Rough figures, taken from calculations and perturbed at random.

In the approximate DFT-HSE06 description of W hopping between interstitial positions in yttrium fluoride YF3 (Pnma, orthorhombic, 2+ charge state, unpaired electrons: 2), the ΔEm ([0 1 0] direction) is about 2.17 eV.
The approximate DFT-r2SCAN prediction for the migration barrier for 3D percolation of H migration by the interstitial mechanism in Al2O3 (R-3c, corundum, charge -1) is about 2.02 eV.
The entry for W hopping between interstitial positions in zinc telluride ZnTe (neutral charge state, unpaired electrons: 4) (remark: The search reached its limit of time before it had tried every likely hop, so a lower path is likelier than usual) records the approximate DFT-r2SCAN migration barrier for 3D percolation as 0.75 eV.
Here the migration barrier for 3D percolation for Ar hopping between interstitial positions in gallium arsenide GaAs (neutral charge state) is given by approximate DFT-r2SCAN as 1.0 eV.
With exchange and correlation described by approximate DFT-HSE06, the ΔEm ([0 0 1] direction) for Zr hopping between interstitial positions in HfSiO4 (I4_1/amd, zircon-type, 4+ charge state) is 1.1 eV.
For the ΔEm ([0 0 1] direction) for migration of the Y_Zr–V_Zr pair in zirconium oxide ZrO2 (P2_1/c, monoclinic, 5- charge state) (remark: The guest and the vacancy have formal charges of one sign, so they may repel, and be kept together only by the definition), the approximate DFT-r2SCAN value is 2.80 eV.
In this work, the migration barrier for 3D percolation for Br hopping between interstitial positions in ordered Si0.5Ge0.5 (F-43m, ordered zinc-blende, 1- charge state) at the approximate DFT-HSE06 level is about 1.37 eV.
